Estimates, from a fitted model

# ML-estimated fundamental band gap [electron volts]; ML-estimated atomic volume [Å³ per atom]
Na₇Ni₂O₆ = 0.88 13.73
BaNi(GeO₃)₂ = 3.60 13.70
Tl2Ga2GeO6 = 3.58 16.18
Ba₂As₁.₈₆Bi₀.₁₄Se₅ = 1.39 29.5
Cu₀.₈₅Ag₀.₁₅CsS₄ = 1.66 26.3
Rb₂Ce₂Zr₂S₁₁ = 1.83 25.7
Rb₀.₁Na₀.₉SbP₂S₆ = 2.55 23.8
CdTeSb₀.₀₀₉₉Ge₀.₀₀₀₁ = 1.48 33.3
CsTeCu₂S₆ = 1.82 24.4
Li2ZrSO6 (space group R3) = 5.50 10.84
Cd3S2Cl2 = 2.91 23.8
Mg₀.₉₈Cd₀.₀₂I₂ (space group P3̄m1, no. 164) = 4.88 34.3
CuHf(BO₃)₂ = 3.15 10.00
RbCrS2 (space group I-42d) = 1.66 21.8
BaSrSi₀.₉₆Ge₀.₀₄Se₄ = 3.05 29.1
Ag₂BiBr₅ (space group R3̄m, no. 166) = 2.27 29.8